glassy Zr–Y–O–N (22.7 at.% Zr, 18.6 at.% Y, 29.3 at.% O and 29.3 at.% N) was studied in ML-r2SCAN+rVV10 (remark: a learned potential made the glass), where its mean cationic coordination number ⟨CN⟩ equals 5.7. Within ML-r2SCAN+rVV10, glassy Si–Ca–O–N (26.5 at.% Si, 14.3 at.% Ca, 43.2 at.% O and 16 at.% N) (remark: a learned potential made the glass) is found to have a mean cationic coordination number ⟨CN⟩ of 4.7. Within ML-r2SCAN+rVV10, amorphous Hf32Ti31Zr30Ta7 oxide (remark: a learned potential made the glass) is found to have a mean cationic coordination number ⟨CN⟩ of 6.2. Within ML-r2SCAN+rVV10, glassy Si–Ga–B–O–N (29.3 at.% Si, 5.7 at.% Ga, 3 at.% B, 42.8 at.% O and 19.2 at.% N) (remark: a learned potential made the glass) is found to have a mean cationic coordination number ⟨CN⟩ of 3.9. Within ML-r2SCAN+rVV10, glassy Te–Si–Bi–Ge–O (14.7 at.% Te, 10.6 at.% Si, 4.4 at.% Bi, 4.4 at.% Ge and 65.9 at.% O) (remark: a learned potential made the glass) is found to have a mean cationic coordination number ⟨CN⟩ of 4.3. Within ML-r2SCAN+rVV10, glassy La–P–O (30.6 at.% La, 6.7 at.% P and 62.7 at.% O) (remark: a learned potential made the glass) is found to have a mean cationic coordination number ⟨CN⟩ of 6.3. amorphous Si82B18 oxide was studied in ML-r2SCAN+rVV10 (remark: a learned potential made the glass), where its mean cationic coordination number ⟨CN⟩ equals 3.8. Within ML-r2SCAN+rVV10, amorphous Mo38Al32Hf30 oxide (remark: a learned potential made the glass) is found to have a mean cationic coordination number ⟨CN⟩ of 5.3. amorphous Hf85Ti15 oxide was studied in ML-r2SCAN+rVV10 (remark: a learned potential made the glass), where its mean cationic coordination number ⟨CN⟩ equals 6.3. Within ML-r2SCAN+rVV10, glassy Si–Ca–O–N (36.3 at.% Si, 1.1 at.% Ca, 40 at.% O and 22.5 at.% N) (remark: a learned potential made the glass) is found to have a mean cationic coordination number ⟨CN⟩ of 4.0. amorphous B oxynitride with 44% N was studied in ML-r2SCAN+rVV10 (remark: a learned potential made the glass), where its mean cationic coordination number ⟨CN⟩ equals 3.4. amorphous Zn62Se30In8 oxide was studied in ML-r2SCAN+rVV10 (remark: a learned potential made the glass), where its mean cationic coordination number ⟨CN⟩ equals 4.4. Within ML-r2SCAN+rVV10, glassy Hf–Pb–Al–Ta–O (12.7 at.% Hf, 9.7 at.% Pb, 9.7 at.% Al, 5.2 at.% Ta and 62.7 at.% O) (remark: a learned potential made the glass) is found to have a mean cationic coordination number ⟨CN⟩ of 5.4. Within ML-r2SCAN+rVV10, amorphous La30Fe29N22Zr19 oxide (remark: a learned potential made the glass) is found to have a mean cationic coordination number ⟨CN⟩ of 5.8. Within ML-r2SCAN+rVV10, amorphous V86Bi14 oxide (remark: a learned potential made the glass) is found to have a mean cationic coordination number ⟨CN⟩ of 5.3. amorphous Ag87W13 oxide was studied in ML-r2SCAN+rVV10 (remark: a learned potential made the glass), where its mean cationic coordination number ⟨CN⟩ equals 5.1. Within ML-r2SCAN+rVV10, glassy Al–Si–Nb–O (13.7 at.% Al, 12 at.% Si, 8.5 at.% Nb and 65.8 at.% O) (remark: a learned potential made the glass) is found to have a mean cationic coordination number ⟨CN⟩ of 4.5. glassy Al–Zr–Si–O–N (30 at.% Al, 8.7 at.% Zr, 4.8 at.% Si, 25.4 at.% O and 31.1 at.% N) was studied in ML-r2SCAN+rVV10 (remark: a learned potential made the glass), where its mean cationic coordination number ⟨CN⟩ equals 4.5. Within ML-r2SCAN+rVV10, glassy Al–Si–Sn–O (23.5 at.% Al, 9.7 at.% Si, 4.1 at.% Sn and 62.8 at.% O) (remark: a learned potential made the glass) is found to have a mean cationic coordination number ⟨CN⟩ of 4.6. amorphous Zn81Al11Ga8 oxide was studied in ML-r2SCAN+rVV10 (remark: a learned potential made the glass), where its mean cationic coordination number ⟨CN⟩ equals 4.1. glassy Ta–Ge–Ti–O (13.7 at.% Ta, 9.6 at.% Ge, 7.8 at.% Ti and 68.9 at.% O) was studied in ML-r2SCAN+rVV10 (remark: a learned potential made the glass), where its mean cationic coordination number ⟨CN⟩ equals 5.1. glassy Al–B–Mg–Ba–O (14.8 at.% Al, 11.3 at.% B, 10 at.% Mg, 7.4 at.% Ba and 56.5 at.% O) was studied in ML-r2SCAN+rVV10 (remark: a learned potential made the glass), where its mean cationic coordination number ⟨CN⟩ equals 4.7. glassy In–Zn–Zr–O (21.9 at.% In, 13.3 at.% Zn, 6.2 at.% Zr and 58.6 at.% O) was studied in ML-r2SCAN+rVV10 (remark: a learned potential made the glass), where its mean cationic coordination number ⟨CN⟩ equals 5.3. glassy Si–La–Al–Ti–O (18.7 at.% Si, 6 at.% La, 5.6 at.% Al, 4.9 at.% Ti and 64.7 at.% O) was studied in ML-r2SCAN+rVV10 (remark: a learned potential made the glass), where its mean cationic coordination number ⟨CN⟩ equals 4.7.